Approximate values: calculated results with some random noise added.

Based on approximate r2SCAN+rVV10 with HSE06 band edges, the barrier height Φ$_{Bp}$ for the hexagonal NiSb (10$\bar{1}$0)/monoclinic ScAl$_{3}$N$_{4}$ (010) [wurtzite (11-20)] contact (remark: this method failed a lab check: a barrier's change between two metals on one substrate) is estimated at about 2.32 eV.
[approximate r2SCAN with HSE06 band edges] The barrier height Φ$_{Bp}$ for the Zr$_{2}$Pd–ZnTe (001) interface (remark: this method failed its lab check) is about 0.92 eV.
In approximate r2SCAN with HSE06 band edges, the barrier height Φ$_{Bp}$ associated with Bi on GaSb(001) (remark: this method failed a lab check: a barrier's change between two contacts on one III–V crystal; this method failed a lab check: a barrier's change between two nitrides or other such compounds on Si or Ge) is about 0.29 eV.
The approximate r2SCAN+rVV10 with HSE06 band edges barrier height Φ$_{Bp}$ for P63/mmc Zr(10-11) on F-43m VFeSb(110) (remark: this method failed a lab check: a barrier's change between two metals on one substrate) is about 1.15 eV.
Entry for Pm-3n Nb3Pt(110) on F-43m CdSe(110) (remark: this method failed a lab check: a barrier's change between two metals on one substrate): approximate r2SCAN+rVV10 with HSE06 band edges barrier height Φ$_{Bp}$ = about 1.69 eV.
At the approximate r2SCAN+rVV10 with HSE06 band edges level, the barrier height Φ$_{Bp}$ for P-62m TaN(10-11) on I41/a SrWO4(001) (remark: this method failed a lab check: a barrier's change between two metals on one substrate) is about 5.3 eV.
System: the Zr$_{2}$Ag–Si (100) interface (remark: this method failed its lab check); functional: approximate r2SCAN with HSE06 band edges; barrier height Φ$_{Bp}$: about 1.07 eV.
The short answer is that the approximate r2SCAN with HSE06 band edges barrier height Φ$_{Bp}$ for the Zn–4H-SiC (000$\bar{1}$) interface (remark: this method failed its lab check) is 0.38 eV.
This section concerns a largely disordered ScV/amorphous HfO$_{2}$ gate stack, interfacial oxygen 2 nm⁻² (remark: a learned potential made the glass; doubtful), whose barrier height Φ$_{Bp}$ in approximate r2SCAN with HSE06 band edges is about 4.61 eV.
Based on approximate r2SCAN with HSE06 band edges, the barrier height Φ$_{Bp}$ for the MoSi$_{2}$–H-terminated diamond (111) interface (remark: this method failed its lab check) is estimated at 0.4 eV.
We consider Pt2Ge on GaP(001) (remark: this method failed a lab check: a barrier's change between two contacts on one III–V crystal; this method failed a lab check: a barrier's change between two nitrides or other such compounds on Si or Ge), for which the approximate r2SCAN with HSE06 band edges barrier height Φ$_{Bp}$ is about 0.9 eV.
Turning to the cubic LaTe (100)/tetragonal HfSiO$_{4}$ (110) contact (remark: this method failed a lab check: a barrier's change between two metals on one substrate), the approximate r2SCAN+rVV10 with HSE06 band edges barrier height Φ$_{Bp}$ amounts to about 5.60 eV.
We report the approximate r2SCAN+rVV10 with HSE06 band edges barrier height Φ$_{Bp}$ for the NiSi$_{2}$ (110)/1L SnSe junction (remark: this method failed a lab check: a barrier's change between two contacts, against spectra) as about 0.1 eV.
